Ta₈Si₃Ge₃O₃₂ (space group I4̄3m, no. 217) | ML-DFT-HSE06 | predicted band gap with spin-orbit coupling: 5.17 eV
Li11CuRh6O24 (space group P1) | ML-DFT-HSE06 | predicted band gap with spin-orbit coupling: 1.10 eV
CaIn4 (space group C2/m) | ML-DFT-r2SCAN | predicted band gap with spin-orbit coupling: 0.00 eV
Rb₂Sc₂ZrS₆ (space group C2/m, no. 12) | ML-r2SCAN+rVV10 | predicted band gap with spin-orbit coupling: 1.84 eV
LiTaCoAl (space group F4̄3m, no. 216) | ML-DFT-HSE06 | predicted band gap with spin-orbit coupling: 1.45 eV
Na₃Be₈AgBi₄S₁₆ (space group I4̄2m, no. 121) | ML-DFT-r2SCAN | predicted band gap with spin-orbit coupling: 1.25 eV
Zr₂(BO₄)(PO₄) (space group I4̄, no. 82) | ML-DFT-HSE06 | predicted band gap with spin-orbit coupling: 5.45 eV
Ba₂ScIrTe₆ (space group Fm3̄m, no. 225) | ML-DFT-r2SCAN | predicted band gap with spin-orbit coupling: 0.00 eV
Zr₂AgAu (space group P4/mmm, no. 123) | ML-DFT-r2SCAN | predicted band gap with spin-orbit coupling: 0.00 eV
Ir₇Ge₂Te (space group I4/mmm, no. 139) | ML-DFT-r2SCAN | predicted band gap with spin-orbit coupling: 0.00 eV
ordered YI₀.₅Cl₂.₅ (space group Pm, no. 6) | ML-DFT-HSE06 | predicted band gap with spin-orbit coupling: 4.12 eV
K₂PbGaF₈ (space group P2/m, no. 10) | ML-DFT-HSE06 | predicted band gap with spin-orbit coupling: 2.84 eV
Na3HTe (space group Pm-3m) | ML-DFT-r2SCAN | predicted band gap with spin-orbit coupling: 3.19 eV
Hf₁₀AlCu₉Ni₈ (space group P4̄2m, no. 111) | ML-DFT-r2SCAN | predicted band gap with spin-orbit coupling: 0.00 eV
Ba₂Rh₄Ge₃Si (space group P4̄m2, no. 115) | ML-DFT-r2SCAN | predicted band gap with spin-orbit coupling: 0.00 eV
Ti₃Tl₆Cu₂Ag₄S₁₂ (space group I4, no. 79) | ML-DFT-HSE06 | predicted band gap with spin-orbit coupling: 1.83 eV
C₁₁H₁₀Cu₂I₂N₂As (space group P1̄, no. 2) | ML-r2SCAN+rVV10 | predicted band gap with spin-orbit coupling: 1.33 eV
Li₂InGaBr₄ (space group P2/m, no. 10) | ML-DFT-HSE06 | predicted band gap with spin-orbit coupling: 2.62 eV
CsCdTe2PtBr4 (space group Pm-3m) | ML-r2SCAN+rVV10 | predicted band gap with spin-orbit coupling: 0.00 eV
MgTi₂NbFe₆Ir₂ (space group Cmmm, no. 65) | ML-DFT-r2SCAN | predicted band gap with spin-orbit coupling: 0.00 eV
Hf₃TaSb₄ (space group R3, no. 146) | ML-DFT-r2SCAN | predicted band gap with spin-orbit coupling: 0.00 eV
Mg₂Mn₂Zn₇Ga₂Se₁₄ (space group R3m, no. 160) | ML-DFT-HSE06 | predicted band gap with spin-orbit coupling: 1.10 eV
Ca2BiBO4F2 (space group R-3) | ML-r2SCAN+rVV10 | predicted band gap with spin-orbit coupling: 3.59 eV
CuTh₂Si₃O₁₂ (space group C2/c, no. 15) | ML-DFT-HSE06 | predicted band gap with spin-orbit coupling: 2.07 eV
ordered PtSn₀.₅Ge₀.₅ (space group Cm, no. 8) | ML-DFT-r2SCAN | predicted band gap with spin-orbit coupling: 0.00 eV
SrMg₃Si₂Ge₆S₂₀ (space group Cm, no. 8) | ML-DFT-HSE06 | predicted band gap with spin-orbit coupling: 3.42 eV
KNaLaInPo₂Se₂ (space group P2₁, no. 4) | ML-r2SCAN+rVV10 | predicted band gap with spin-orbit coupling: 1.09 eV
ordered Rb₀.₆Li₀.₄I (space group P2₁2₁2₁, no. 19) | ML-DFT-HSE06 | predicted band gap with spin-orbit coupling: 4.64 eV
Hf2O(PO4)2 (space group Cmce) | ML-GW (G0W0 from r2SCAN) | predicted band gap with spin-orbit coupling: 8.10 eV
RbCs₂As (space group Fm3̄m, no. 225) | ML-r2SCAN+rVV10 | predicted band gap with spin-orbit coupling: 0.90 eV
NdGdCu₄Ge₂P₂ (space group R3m, no. 160) | ML-DFT-r2SCAN (remark: 4f levels left out) | predicted band gap with spin-orbit coupling: 0.00 eV
Ti₄MnNiRu₂O₁₄ (space group P2/c, no. 13) | ML-r2SCAN+U | predicted band gap with spin-orbit coupling: 0.35 eV